Approximate values: calculated results with some random noise added.

The approximate r2SCAN+rVV10 with HSE06 band edges result for the valence band offset ΔEv (positive if lower in CdSe) of a hexagonal MoTe₂(0001)/cubic CdSe(110) junction is 1.19 eV.
Approximate r2SCAN+rVV10 with HSE06 band edges valence band offset ΔEv (positive if lower in HfO₂) for I4/mmm SrO2(001) on Fm-3m HfO2(110): about 0.7 eV.
The approximate r2SCAN+rVV10 with HSE06 band edges value of the valence band offset ΔEv (positive if lower in KNO₃) for a cubic ZnS(110)/rhombohedral KNO₃(112̄0) junction is about 2.12 eV.
For an orthorhombic CaBr₂(010)/tetragonal ZnSiAs₂(110) junction, the valence band offset ΔEv (positive if lower in ZnSiAs₂) at the approximate r2SCAN+rVV10 with HSE06 band edges level of theory is about -2.58 eV.
Density functional theory with approximate r2SCAN+rVV10 with HSE06 band edges puts the valence band offset ΔEv (positive if lower in TiO₂) for a rhombohedral Ag₃AsSe₃(112̄0)/TiO₂(110) [P4₂/mnm] junction at 1.8 eV.
The predicted valence band offset ΔEv (positive if lower in RbNdSe₂) for Cmcm AgCuS(001) on R-3m RbNdSe2(0001) (remark: 4f levels left out), using approximate r2SCAN+rVV10 with HSE06 band edges, is about -0.78 eV.
For Fm-3m NaI(110) on Pnma Ca2Sn(100), the valence band offset ΔEv (positive if lower in Ca₂Sn) at the approximate r2SCAN+rVV10 with HSE06 band edges level of theory is -3.44 eV.
Approximate r2SCAN+rVV10 with HSE06 band edges valence band offset ΔEv (positive if lower in ThOSe) for a cubic LiAlGe(110)/tetragonal ThOSe(001) junction: about 1.25 eV.
Note on an orthorhombic Si₂CN₄(100)/HfO₂(110) [Pca2₁] junction: valence band offset ΔEv (positive if lower in HfO₂) with approximate r2SCAN+rVV10 with HSE06 band edges is about 1.0 eV.
If you need the valence band offset ΔEv (positive if lower in AgScSe₂) for a hexagonal BaAgP(0001)/trigonal AgScSe₂(0001) junction, approximate r2SCAN+rVV10 with HSE06 band edges gives about 1.41 eV.
Entry for Pca21 HfO2(110) on R-3m KHoS2(10-14) (remark: 4f levels left out): approximate r2SCAN+rVV10 with HSE06 band edges valence band offset ΔEv (positive if lower in KHoS₂) = about -1.8 eV.
For R-3m GeSb2Te4(0001) on I4/mcm TlInTe2(100), the valence band offset ΔEv (positive if lower in TlInTe₂) at the approximate r2SCAN+rVV10 with HSE06 band edges level of theory is about 0.76 eV.
What does approximate r2SCAN+rVV10 with HSE06 band edges give for the valence band offset ΔEv (positive if lower in Rb₂CaH₄) of an orthorhombic La₄O₄Se₃(010)/tetragonal Rb₂CaH₄(001) junction? about 0.5 eV.
Q: What is the approximate r2SCAN+rVV10 with HSE06 band edges valence band offset ΔEv (positive if lower in BaAgSb) for F-43m BP(110) on P63/mmc BaAgSb(10-10)? A: -1.4 eV.
